Estimated by a model fitted to DFT

{"formula": "beta-Ga2O3", "case": "Hf–Mn complex (Hf(Ga)–Mn(i))", "xc": "ML-predicted HSE06", "binding energy (positive = bound) for Hf(Ga)^{+1} + Mn(i)^{+1} -> (Hf(Ga)-Mn(i))^{+2} [eV]": -0.41}
{"formula": "BN", "sg": "F-43m", "case": "Pt migration by the interstitial mechanism, zinc-blende, charge 0", "xc": "surrogate HSE06", "migration barrier [eV]": 1.57}
{"formula": "rock-salt MgO", "case": "migration of the La(Mg)–V(Mg) pair, q=-1", "xc": "ML-predicted HSE06", "migration barrier [eV]": 2.91}
{"formula": "hexagonal La2O3", "case": "C(i) diffusion, q=0", "xc": "ML-estimated r2SCAN", "migration barrier [eV]": 1.55}
{"formula": "w-AlN", "case": "Be–Sc complex (Be(Al)–Sc(Al))", "xc": "ML-HSE06", "binding energy (positive = bound) for Be(Al)^{-1} + Sc(Al)^{0} -> (Be(Al)-Sc(Al))^{-1} [eV]": 0.1}
{"formula": "α-quartz SiO2", "sg": "P3_221", "case": "Y–vacancy complex (Y(Si)–V(Si))", "xc": "estimated HSE06", "binding energy (positive = bound) for Y(Si)^{-1} + V(Si)^{-2} -> (Y(Si)-V(Si))^{-3} [eV]": 0.98}
{"formula": "diamond-cubic Si", "case": "migration of the Mg(Si)–V(Si) pair, q=+2", "xc": "ML-r2SCAN", "migration barrier [eV]": 1.68}
{"formula": "fcc Al", "case": "migration of the Ca(Al)–V(Al) pair", "xc": "ML-r2SCAN", "migration barrier [eV]": 1.17}
{"formula": "HfO2", "sg": "Pca2_1", "case": "P–O complex (P(O)–O(i))", "xc": "ML-HSE06", "binding energy (positive = bound) for P(O)^{+3} + O(i)^{0} -> (P(O)-O(i))^{+3} [eV]": 4.33}
{"formula": "zinc-blende GaAs", "sg": "F-43m", "case": "Sb–Ta complex (Sb(Ga)–Ta(Ga))", "xc": "ML-predicted HSE06", "remark": "shallow levels aren't counted", "(+2/+1) level relative to the valence band maximum [eV]": 1.29}
{"formula": "anatase TiO2", "sg": "I41/amd", "case": "B on Ti's site next to S on O's site", "xc": "ML-estimated HSE06", "remark": "shallow levels aren't counted", "(+3/+1) level's depth below the conduction band minimum [eV]": 1.29}
{"formula": "sapphire (Al2O3)", "case": "Be–Na complex (Be(Al)–Na(i))", "xc": "ML-predicted HSE06", "binding energy (positive = bound) for Be(Al)^{0} + Na(i)^{+1} -> (Be(Al)-Na(i))^{+1} [eV]": 0.6}